Surrogate-model predictions for real and hypothetical materials

* fcc palladium(100) on tetragonal copper aluminum disulfide (101): ML-r2SCAN+rVV10 with HSE06 band edges (remark: this method failed a lab check) electron barrier 1.9 eV
* orthorhombic NbHF4 (Pnma, No. 62), (001) facet: ML-r2SCAN meta-GGA surface energy 0.1 J/m²
* amorphous (ZrO2)0.86(SiO2)0.14: ML-r2SCAN+rVV10 (remark: a learned potential made the glass) formation energy -3.6 eV/atom
* monoclinic Ti2FeCoSi (Cm, No. 8), (319) facet: ML-DFT (PBEsol) work function 4.2 eV
* amorphous Al56Mo26P18 oxide: ML-r2SCAN+rVV10 (remark: a learned potential made the glass) formation energy -2.8 eV/atom
* amorphous (HfO2)0.65(ZrO2)0.27(SiO2)0.08: ML-r2SCAN with HSE06's shift (remark: a learned potential made the glass; this method failed a lab check) estimated Tauc gap 5.3 eV
* Ca2Er2Sc2InAl (P-4m2): ML-r2SCAN, quasi-harmonic to first order mean linear thermal expansion at 300 K by r2SCAN 13 10⁻⁶/K
* cubic CsCaGaPo (P-43n, No. 218), at 300 K: ML-r2SCAN meta-GGA isotopically pure lattice thermal conductivity 0.6 W/(m K)
* Bi3Zr–hafnium oxide interface, with 4.5 interfacial O atoms per nm²: ML-r2SCAN meta-GGA (remark: a learned potential made the glass) unrelaxed work of separation 3.0 J/m²
* tetragonal CuAlAt4 (I-4, No. 82), (100) facet: ML-r2SCAN meta-GGA surface energy 0.1 J/m²
* rhombohedral Nb9V3Si4Pd6W12 (R3, No. 146): ML-r2SCAN meta-GGA estimated band gap 0.0 eV
* monoclinic Ca2ZnS3 (Cc, No. 9): ML-r2SCAN+rVV10 mean electron effective mass 0.5 electron masses
* Rh(001) on Y2SiO5(−111) (X2 oxyorthosilicate structure): ML-r2SCAN+rVV10 with HSE06 band edges electron barrier 3.4 eV
* I41/amd ZrSiO4(110) on P4/nmm SrHCl(001): ML-r2SCAN+rVV10 with HSE06 band edges valence offset (film less substrate) -2.5 eV
* trigonal ThCu2P2(0001)/cubic potassium bromide (100) interface: ML-r2SCAN+rVV10 with HSE06 band edges valence offset (film less substrate) 2.8 eV
* β-(AlxIn1−x)2O3 (x = 0.75)/β-(AlxGa1−x)2O3 (x = 0.625) heterostructure (substrate: β-Ga2O3(001)): an ML model of a dielectric-dependent hybrid+SOC (remark: this method failed a lab check) hole barrier from the first layer into the second -0.1 eV
* cubic rubidium hexachlorotellurate (100)/cubic thallium hexachloroplatinate (100) interface: ML-r2SCAN+rVV10 with HSE06 band edges valence offset (film less substrate) 0.7 eV
* monoclinic Zn2Be3Te5 (C2, No. 5), strontium on the beryllium site: ML-DD-RSH-CAM (remark: further charges may be stable) transition level above valence band (+1/0) 0.0 eV
* orthorhombic YAl3Ga10NiPd3 (Cmcm, No. 63), (112) facet: an ML model of the study of adsorption in HSE06+D4 (starting from r2SCAN's structures) adsorption energy of CO by HSE06+D4 -1.3 eV
* Ag(111) on BeAl2O4(100) (olivine structure): ML-r2SCAN+rVV10 with HSE06 band edges electron barrier 5.4 eV
* amorphous SiO2/HfO2 with an oxide layer of 75% Be and 25% Ga: ML-r2SCAN meta-GGA (remark: a learned potential made the glass; this method failed a lab check; the HfO2 is largely crystalline) threshold shift 0.14 V
* foordite tin niobate (001)/orthorhombic antimony trisulfide (100) interface: ML-r2SCAN+rVV10 with HSE06 band edges valence offset (film less substrate) -0.7 eV
* monoclinic Al4Hg2Te3S2O3 (Cm, No. 8): ML-r2SCAN+rVV10 bulk modulus 46 GPa
* Ba4Y2SbP3 (Fm-3m): ML-r2SCAN, quasi-harmonic to first order mean linear thermal expansion at 300 K by r2SCAN 12 10⁻⁶/K